Surrogate-model predictions

bixbyite scandia, bromine–vacancy pair moving on the oxygen sublattice, q = +1 by ML-predicted hybrid DFT (HSE06) → migration barrier 3.04 eV
MgO in Fm-3m, Se migration by the interstitial mechanism, rock-salt, charge +2 by estimated hybrid DFT (HSE06) → migration barrier 2.15 eV
Ge (germanium), magnesium–vacancy pair moving on the germanium sublattice, q = +2 by ML-estimated DFT (r2SCAN) → migration barrier 1.11 eV
ZnTe in F-43m, Ge migration by the interstitial mechanism, zinc-blende, charge +2 by surrogate hybrid DFT (HSE06) → migration barrier 0.96 eV
θ-aluminum oxide, phosphorus–vacancy pair moving on the oxygen sublattice, q = -1 by estimated DFT (r2SCAN) → migration barrier 4.31 eV
GaSb (gallium antimonide), barium–vacancy pair moving on the gallium sublattice, q = -2 by ML-predicted hybrid DFT (HSE06) → migration barrier 2.25 eV